Properties predicted by machine learning for materials that may not exist:

[ML-G0W0 with spin-orbit coupling] Cs3 Li1 Sn4 (space group Cmcm): predicted band-gap energy = 1.48 eV
[ML-r2SCAN and PBEsol+U] Be1 Rb2 S4 Si1 (space group C2/c): total (electronic + ionic) dielectric constant = 7.7
[ML-r2SCAN with HSE06 band edges] ZnSnP2 (space group P-421m), Zn on Sn's site, in the growth that favours it most (remark: further charges may be stable): formation energy for EF in the middle of the band gap = 0.59 eV
[ML-r2SCAN] Co6 Fe16 Os3 Ta9 (space group Cmmm): formation energy per atom = -0.08 eV atom⁻¹
[ML-r2SCAN] Bi2 K1 Sr1 (space group P-6m2): bulk modulus = 21.3 GPa
[ML-HSE06] AlClF4 (space group P21/c): predicted band-gap energy = 4.76 eV
[ML-r2SCAN] Ga3 La1 Pt2(11-21) surface (space group P6/mmm): surface energy = 1.16 J/m²
[ML-r2SCAN] CoRuP2 (space group Pmc21) (remark: without LO-TO splitting): highest optical phonon frequency at Γ = 457 cm^-1
[ML-r2SCAN] K9Na3Ca6SiGe8 (space group Pm): me* = 0.66 m₀
[an ML model of the study of a defect (r2SCAN, against HSE06's band edges)] Ga36AsN35 (space group P3m1), interstitial H (remark: further charges may be stable): energy of formation of the defect with the Fermi energy at the gap centre, in the growth limit that favours it = 1.71 eV
[ML-r2SCAN+rVV10] Ag (space group R-3m), dilute Ba solute: solution energy E_sol (elemental solute reference) = 0.90 eV
[ML-r2SCAN+rVV10] ZrMo2(111) [Fd-3m] deposited on CaGa4O7(110) [C2/c], coincidence cell 2 (remark: this method failed a lab check): separation work = 3.19 J/m²
[ML-r2SCAN] Ni1 Pd2 Zn1 (space group Fm-3m): predicted band-gap energy = 0.00 eV
[ML-r2SCAN] Mg4 P9 Sc4(011) surface (space group Immm): work function Φ = 4.54 eV
[ML-r2SCAN] B6 O18 Sc1 Sr6 Y1 (space group R-3): total (electronic + ionic) dielectric constant = 11.3
[ML-r2SCAN] Ca2C2S (space group C2/c), at 300 K: κ_lat without phonon-isotope scattering = 4.8 W/m·K
[ML-r2SCAN] MnNi2N4Ge (space group I4/mmm), (001) surface: surface energy = 1.01 J/m²
[ML-r2SCAN+rVV10] Bi(0001) bonded to Zr-terminated SrZrO3(010) (orthorhombic perovskite structure) (remark: this method failed a lab check): ideal work of separation (W_sep) = 0.43 J/m²
[ML-r2SCAN] Ag1 In5 Sn1 (space group C2/c): formation energy per atom = 0.05 eV atom⁻¹
[ML-r2SCAN on a learned potential's paths] Ti4BC2 (space group Cmcm), Ti migration by the vacancy mechanism, path: the easiest: E_mig = 2.61 eV
[ML-r2SCAN+U] F7 Fe1 Zr1 (space group P2_1/c): bulk modulus = 64 GPa
[ML-r2SCAN] Ni on AlGaAs2(001): interface energy E_int = 0.88 J/m²
[ML-r2SCAN] La2 Rh2 Sb1(110) surface (space group Immm): work function Φ = 3.22 eV
[ML-DD-RSH-CAM] Ga1 In1 P2 (space group I-42d), Mn dopant on an In site (remark: further charges may be stable): (0/-) CTL above the VBM = 0.32 eV